Properties predicted by machine learning (not calculations):

Compound, Theory, Energy per unit interface area [J/m^2]
film of Y3Au2 on β-Ga2O3(-201), ML-DFT (r2SCAN), -5.2
film of Pt2Ge on CdTe(110), ML-DFT (r2SCAN), 0.7
NiAs on ZnS(001), ML-DFT (r2SCAN), 1.1
film of YRh5 on GaN(10-10), ML-DFT (r2SCAN), 0.5
film of NbGe2 on c-BN(001), ML-DFT (r2SCAN), 4.4
film of Hf3Si2 on BAs(001), ML-DFT (r2SCAN), 1.0
film of Hf2Ni on Ge(111), ML-DFT (r2SCAN), -0.1
film of Hf2Au on ZnSe(001), ML-DFT (r2SCAN), 0.2